V3C (space group P-3m1) / ML-r²SCAN / maximum local magnetic moment 0.288 Bohr magnetons
Au8Fe3Ga2 (space group Cmmm) / ML-r²SCAN / interband ε2 averaged over 800–2500 nm 51.8
AlInBiRh (space group P-6) / ML-r²SCAN+rVV10 / lowest plasma frequency ωp 3.75 eV
Al2AsP (space group P-4m2), As interstitial (As_i), in the growth that favours it most / ML-r²SCAN with HSE06 band edges (remark: further charges may be stable) / energy of formation for net charge 0 with the electron chemical potential at the VBM 3.61 eV
Ba2Sb2As3 (space group R3) / ML-r²SCAN / cohesive energy of the solid 3.35 eV/atom
CaZrF6 (space group R-3) / ML-r²SCAN / electron effective mass along the c axis 8.2 m_0
SiVN2 (space group P2/c) / ML-r²SCAN / maximum local magnetic moment 1.62 Bohr magnetons
Ga2SnTe (space group I-42d), neutral vacant Te site (VTe) / ML-r²SCAN / vacancy-induced change in total magnetic moment -0.001 Bohr magnetons